Surrogate-model predictions

According to estimated HSE06, the Sc–N complex (Sc_Hf–N_i) in monoclinic hafnium oxide in P21/c (remark: shallow levels aren't counted) has a (2+/+) charge transition level above the VBM of 1.41 eV.

According to estimated HSE06, Ba on Ga's site next to interstitial Cr in zinc-blende GaAs in F-43m (remark: shallow levels aren't counted) has a (+/0) charge transition level above the VBM of 0.56 eV.

At the ML-estimated HSE06 level, Nb on Ti's site next to Sc on Ti's site in rutile TiO2 in P42/mnm (remark: shallow levels aren't counted) shows a (0/-) charge transition level above the VBM of 3.16 eV.

At the ML-HSE06 level, the Be–O complex (Be_Si–O_Si) in 4H-silicon carbide in P63mc (remark: shallow levels aren't counted) shows a (0/-) charge transition level above the VBM of 1.58 eV.

According to ML-predicted HSE06, the In–S complex (In_Ge–S_O) in α-quartz germanium dioxide (remark: shallow levels aren't counted) has a (0/-) charge transition level above the VBM of 2.66 eV.

According to ML-HSE06, the Mo–Sn complex (Mo_Si–Sn_Si) in sinoite (disilicon dinitride oxide) (remark: shallow levels aren't counted) has a (+/0) charge transition level above the VBM of 2.33 eV.

At the ML-estimated HSE06 level, N on O's site next to S on O's site in cubic Sc2O3 in Ia-3 (remark: shallow levels aren't counted) shows a (7+/5+) charge transition level above the VBM of 0.41 eV.

According to ML-predicted HSE06, the Sb–Ni complex (Sb_Sn–Ni_i) in rutile tin dioxide (remark: shallow levels aren't counted) has a (3+/2+) charge transition level above the VBM of 1.48 eV.

According to estimated HSE06, the Ti–Cu complex (Ti_Ca–Cu_i) in calcium fluoride in Fm-3m (remark: shallow levels aren't counted) has a (+/-) charge transition level above the VBM of 7.83 eV.

According to ML-estimated HSE06, the Cl–Sn complex (Cl_O–Sn_Zr) in monoclinic zirconia in P21/c (remark: shallow levels aren't counted) has a (+/-) charge transition level above the VBM of 4.03 eV.

At the surrogate HSE06 level, the Fe–Mg complex (Fe_Zr–Mg_Hf) in HZO in Pc (ordered arrangement of the alloy atoms) (remark: shallow levels aren't counted) shows a (2-/3-) charge transition level above the VBM of 1.59 eV.

At the estimated HSE06 level, the Au–F complex (Au_C–F_i) in cubic diamond (carbon) (remark: shallow levels aren't counted) shows a (0/-) charge transition level above the VBM of 1.79 eV.